- amorphous BaSiS (atomic ratio Ba:Si:S = 21:44:35): ML-r2SCAN (remark: a learned potential made the glass) static k value 13.0
- amorphous Hf24.3Al13.1O51.3N11.3: ML-r2SCAN (remark: a learned potential made the glass) static k value 17.3
- amorphous Sr40La32Ti28 oxide: ML-r2SCAN (remark: a learned potential made the glass) static k value 18.2
- amorphous Si30.1La9.5Pb1.6O24.1N34.7: ML-r2SCAN (remark: a learned potential made the glass) static k value 12.9
- amorphous Zr25.5La6.5Ti2.4O65.6: ML-r2SCAN (remark: a learned potential made the glass) static k value 24.3
- amorphous In23.8Sn11.2Zn3.5O61.5: ML-r2SCAN (remark: a learned potential made the glass) static k value 15.7
- amorphous Ta18.9Al8.2Ti4.4O68.5: ML-r2SCAN (remark: a learned potential made the glass) static k value 15.8
- amorphous Ta92P8 oxide: ML-r2SCAN (remark: a learned potential made the glass) static k value 17.5
- amorphous Zn34.2Sc12.6O53.2: ML-r2SCAN (remark: a learned potential made the glass) static k value 14.9
- amorphous Si73Ni27 oxynitride with 11% N: ML-r2SCAN (remark: a learned potential made the glass) static k value 5.53
- amorphous GeSiSe (atomic ratio Ge:Si:Se = 8:16:76): ML-r2SCAN (remark: a learned potential made the glass) static k value 6.63
- amorphous SiSbSe (atomic ratio Si:Sb:Se = 41:31:28): ML-r2SCAN (remark: a learned potential made the glass) static k value 16.1
- amorphous In15.1W11.2Ba8.8O65: ML-r2SCAN (remark: a learned potential made the glass) static k value 13.3
- amorphous Ge53Zn47 oxide: ML-r2SCAN (remark: a learned potential made the glass) static k value 10.1
- amorphous Ge49Ga44Si7 oxide: ML-r2SCAN (remark: a learned potential made the glass) static k value 8.3
- amorphous GeAsTe (atomic ratio Ge:As:Te = 71:15:14): ML-r2SCAN (remark: a learned potential made the glass) static k value 25.2
- amorphous Al17.8Ta15.8O66.3: ML-r2SCAN (remark: a learned potential made the glass) static k value 12.3
- amorphous Si22.4Mg7.2Ti4.3B2.2O63.9: ML-r2SCAN (remark: a learned potential made the glass) static k value 6.05
- amorphous Ta17.5Lu11.7Si3.2O67.6: ML-r2SCAN (remark: a learned potential made the glass) static k value 14.9
- amorphous BaTeS (atomic ratio Ba:Te:S = 61:21:18): ML-r2SCAN (remark: a learned potential made the glass) static k value 17.1
- amorphous Nb86Sc14 oxide: ML-r2SCAN (remark: a learned potential made the glass) static k value 22.8
- amorphous Hf23.9Al8.5Sc2.8O64.8: ML-r2SCAN (remark: a learned potential made the glass) static k value 17.0
- amorphous GeSiTeS (atomic ratio Ge:Si:Te:S = 46:19:3:32): ML-r2SCAN (remark: a learned potential made the glass) static k value 14.8
- amorphous Ge16.1Y14.1W4.1O65.7: ML-r2SCAN (remark: a learned potential made the glass) static k value 12.3